In place of calculations or measurements, all entries below give a machine-learned model's estimate of what the named method would yield. Some random noise has been added.

The ML-hybrid DFT (HSE06) prediction for the total binding energy (fully separated minus clustered, neutral charge states throughout) of a complex of one vacancy and one Sn and three B on adjoining lattice sites in Ge is about 1.0 eV.
According to ML-hybrid DFT (HSE06), the capture energy (drop in energy on adding one neutral interstitial to the neutral cluster) for Mn at an interstitial site bound to a cluster of two S substituted next to a vacancy in Si-I equals 1.9 eV.
This section concerns a substitutional titanium atom adjacent to interstitial niobium in diamond-cubic germanium, whose pairing energy (> 0 is attractive) for neutral pair from neutral constituents in ML-hybrid DFT (HSE06) is 1.52 eV.
For the Se(Ge)–Ru(Ge) center in α-Ge, ML-hybrid DFT (HSE06) gives the binding energy (positive if they attract) (between neutral defects) as about 1.7 eV.
The entry for a bismuth–sulfur defect pair (BiGe–SGe) in diamond-cubic germanium records the ML-hybrid DFT (HSE06) E<sub>bind</sub> (neutral defects, > 0 is attractive) as 1.3 eV.
As for Ta on a lattice site paired with Se on a lattice site in diamond-cubic germanium (No. 227), the binding energy (positive if they attract) (between neutral defects) with ML-hybrid DFT (HSE06) comes out at 1.34 eV.
The predicted E_b (energy cost of separating the pair) for neutral pair from neutral constituents for the complex formed by a Pd interstitial and Au incorporated on the Si sublattice in zinc blende SiGe (F-43m, no. 216, ordered alloy structure), using ML-hybrid DFT (HSE06), is 1.5 eV.
For a dopant-vacancy complex of composition As3GaV in Ge, we find the ML-hybrid DFT (HSE06) cluster binding energy (isolated neutral vacancy and dopants minus the neutral cluster) to be about 5.14 eV.
The ML-hybrid DFT (HSE06) binding energy Eb for neutral defects (> 0 is attractive) for the Mg_Si-W_Ge associate in zinc-blende Si₀.₅Ge₀.₅ (F4̄3m, an ordered alloy) is about 0.7 eV.
The short answer is that the ML-hybrid DFT (HSE06) total binding energy (fully separated minus clustered, neutral charge states throughout) for a vacancy with two Zn and one B on neighbouring lattice sites in diamond cubic elemental silicon is about 4.1 eV.
Entry for the (Au_{i} + Li_{i}) complex in zincblende SiGe (atomically ordered alloy): ML-hybrid DFT (HSE06) association energy for neutral defects (positive means attraction) = 0.5 eV.
Evaluating the binding energy (positive if they attract) (between neutral defects) for a defect pair of a substitutional F atom and Mn at an interstitial site (F_Ge–Mn_i) in α-Ge with ML-hybrid DFT (HSE06) gives 2.30 eV.
